ML estimates (not first-principles results):

1. Fm-3m Rb2O(110) on Fm-3m SrF2(111): ML-r2SCAN+rVV10 with HSE06 band edges valence offset (film less substrate) 5.5 eV
2. tetragonal SnO2(100) on top of trigonal Sm2O2S(0001): ML-r2SCAN+rVV10 with HSE06 band edges (remark: 4f levels left out) valence offset (film less substrate) -1.7 eV
3. tetragonal ZnP2(001) on top of ilmenite-type CaSnO3(10-14): ML-r2SCAN+rVV10 with HSE06 band edges valence offset (film less substrate) 2.8 eV
4. rhombohedral RbTbSe2(0001) on top of cubic ScAuSn(100): ML-r2SCAN+rVV10 with HSE06 band edges (remark: 4f levels left out) valence offset (film less substrate) -0.3 eV
5. orthorhombic Sb2Se3(101) on top of rhombohedral Bi2Te3(0001): ML-r2SCAN+rVV10 with HSE06 band edges valence offset (film less substrate) -0.4 eV
6. cubic RbCaF3(100) on top of trigonal MgBr2(0001): ML-r2SCAN+rVV10 with HSE06 band edges valence offset (film less substrate) -0.5 eV
7. tetragonal Pr2O2Te(101) on top of tetragonal LuVO4(100): ML-r2SCAN+rVV10 with HSE06 band edges (remark: 4f levels left out) valence offset (film less substrate) 3.8 eV
8. orthorhombic KO(110) on top of rhombohedral InSe(0001): ML-r2SCAN+rVV10 with HSE06 band edges valence offset (film less substrate) 0.5 eV